Machine-learning estimates, not calculations

[estimated r²SCAN+rVV10] TmAu(110) deposited on Ba₂Nb₅O₉(001): work per unit area to separate the interface into two free surfaces = 1.82 J/m²
[estimated r²SCAN+rVV10] Mg(0001)/scheelite-structured BaWO₄(101) interface (remark: this method failed a lab check: a work of adhesion's change between two substrates): reversible work per unit area to separate the interface into two free surfaces = 0.4 J/m²
[estimated r²SCAN+rVV10] Pm-3n Cr3Si(110) on Fm-3m SnTe(110) (remark: this method failed a lab check: work of separation): work per unit area to separate the interface into two free surfaces = 3.26 J/m²
[estimated r²SCAN+rVV10] CoSn₂(110) deposited on tetragonal GeO₂(101) (remark: this method failed a lab check: work of separation): work per unit area to separate the interface into two free surfaces = 1.07 J/m²
[estimated r²SCAN+rVV10] MgCN₂(11-20) deposited on BaSnO₃(100): work per unit area to separate the interface into two free surfaces = 1.32 J/m²
[estimated r²SCAN+rVV10] P63/mmc Be(0001) on P6/mmm TaB2(10-12): work per unit area to separate the interface into two free surfaces = 3.14 J/m²
[estimated r²SCAN+rVV10] Sr(111)/Ru-terminated caesium chloride-structured RuSi(111) interface (remark: this method has passed no lab check, and failed one on pairs that react): reversible work per unit area to separate the interface into two free surfaces = 2.51 J/m²
[estimated r²SCAN+rVV10] Ir₂Si(010) deposited on ScAs(100): work per unit area to separate the interface into two free surfaces = 2.27 J/m²
[estimated r²SCAN+rVV10] Ir(111)/monazite-structured LaPO₄(010) interface (remark: this method failed a lab check: a work of adhesion's change between two substrates): reversible work per unit area to separate the interface into two free surfaces = 0.72 J/m²
[estimated r²SCAN+rVV10] SrF₂(111) deposited on ZnAl₂S₄(111): work per unit area to separate the interface into two free surfaces = 0.86 J/m²
[estimated r²SCAN+rVV10] WB₂(0001) deposited on LaOF(101) (remark: this method failed a lab check: work of separation): work per unit area to separate the interface into two free surfaces = 1.46 J/m²
[estimated r²SCAN+rVV10] CaP(10-10) deposited on SrTiO₃(110): work per unit area to separate the interface into two free surfaces = 1.41 J/m²